Estimated by a model fitted to DFT

[ML-estimated HSE06] 3C-carborundum, diffusion of the Bi(Si)-V(Si) complex, -2 charge state: migration barrier = 3.9 eV
[ML-estimated HSE06] monoclinic hafnium(IV) oxide, cadmium–calcium defect pair (Cd(Hf)–Ca(Hf)): complex binding energy (Ca(Hf)²⁻ + Cd(Hf)²⁻ ⇌ (Ca(Hf)–Cd(Hf))⁴⁻, positive = bound) = -0.71 eV
[surrogate HSE06] baddeleyite (zirconium(IV) oxide), sodium–hafnium defect pair (Na(Zr)–Hf(Zr)) (remark: shallow levels aren't counted): transition level ε(1+/1-) measured from the VBM = 0.71 eV
[estimated HSE06] monoclinic gallium sesquioxide, rhenium–fluorine defect pair (Re(Ga)–F(O)): complex binding energy (F(O)¹⁺ + Re(Ga)²⁺ ⇌ (F(O)–Re(Ga))³⁺, positive = bound) = -1 eV
[ML-HSE06] hexagonal gallium mononitride, oxygen–silicon defect pair (Oᵢ–Si(Ga)): complex binding energy (Si(Ga)¹⁺ + Oᵢ²⁻ ⇌ (Si(Ga)–Oᵢ)¹⁻, positive = bound) = 0.96 eV
[ML-estimated HSE06] α-aluminum(III) oxide (space group R3̄c, rhombohedral), manganese–tin defect pair (Mnᵢ–Sn(Al)): complex binding energy (neutral pair from neutral constituents, positive = bound) = 1.34 eV